CrTiN (space group P4/nmm); ML-PBEsol; room-temperature resistivity: 18.6 μΩ·cm